Values estimated by a neural network for real and hypothetical materials:

[ML-r2SCAN meta-GGA] KSbS2 (C2/c) (remark: without LO-TO splitting): top optical phonon = 331 cm-1
[ML-r2SCAN+rVV10] Al31.9Ba10.1O58 glass (remark: a learned potential made the glass): formation energy = -3.3 eV/atom
[ML-HSE06+SOC] InAs–AlGaAs (25% Al) heterointerface grown on GaAs0.25P0.75(110) (remark: this method failed a lab check): hole barrier from the first layer into the second = 0.6 eV
[ML-r2SCAN meta-GGA] Y4SrGe3O13 (P6_3): estimated band gap = 4.6 eV
[ML-r2SCAN meta-GGA] AcCsSe2 (R-3m): shear modulus = 17 GPa
[ML-r2SCAN meta-GGA] Ba3V4O13 (C2/c): electronic permittivity = 3.3
[ML-r2SCAN meta-GGA] amorphous B73Si10Ge10Zn7 oxide (remark: a learned potential made the glass): static dielectric constant = 4.2
[ML-r2SCAN+rVV10] tribasic lead sulfate (Pb4O8SH2): energy of formation = -1.4 eV/atom
[ML-HSE06 hybrid DFT] BiPO4 (P21/m), Te on Bi's site (remark: further charges may be stable): transition level above valence band (+1/0) = 2.8 eV
[ML-r2SCAN+rVV10] tetragonal V8N (100) on tetragonal PbTiO3 (100) (remark: this method failed a lab check): work of separation = 3.2 J/m²
[ML-r2SCAN+U on a learned potential's paths] CoRa2Ge2O7 (P-42_1m), Ra_{i} diffusion, ion charge: 2, path: the easiest: migration barrier = 0.7 eV
[ML-HSE06 with spin-orbit coupling where it matters, over all directions] ZrSnO3 (Pbam): mean electron mass = 0.6 m_e
[ML-HSE06 hybrid DFT] GaCaBaSbO6 (R3): estimated band gap = 3.4 eV
[ML-r2SCAN+rVV10] YLaAs2O6 (P2_1/c): shear modulus = 37 GPa
[ML-r2SCAN meta-GGA] VSi on amorphous HfO2 (remark: a learned potential made the glass; this method failed a lab check): effective work function = 4.0 eV
[ML-r2SCAN with HSE06 band edges] ScGe/H-terminated diamond (100) metal-semiconductor junction (remark: this method failed a lab check): electron barrier = 4.5 eV
[ML-r2SCAN meta-GGA] Mo3Pr2O12 (P4/nbm): shear modulus = 30 GPa
[ML-r2SCAN+rVV10] trigonal GaPO4 (0001) on tetragonal Hf5Te4 (110) (remark: this method failed a lab check): work of separation = 1.7 J/m²
[ML-r2SCAN+rVV10 with HSE06 band edges] orthorhombic Li2PdO2 (011) grown on orthorhombic RuSb2 (010): valence offset (film less substrate) = -0.9 eV
[ML-r2SCAN+rVV10] cubic YP (100) on trigonal SrZn2P2 (10-11) (remark: this method failed a lab check): work of separation = 0.9 J/m²
[ML-r2SCAN meta-GGA] Si29.5Sc6.9O52.2N11.4 glass (remark: a learned potential made the glass): estimated gap with tail states = 3.5 eV
[ML-r2SCAN+rVV10] C18H14PtN8 (P-1): hole mass = 6 m_e
[ML-r2SCAN+rVV10] RbZn4P3 (P4/mmm), P and Rb on each other's sites, charge: 0: energy to exchange two nearby atoms = 4.3 eV
[ML-r2SCAN+rVV10 with HSE06 band edges] Cu(111) on CdF2(110) (fluorite structure): electron barrier = 0.9 eV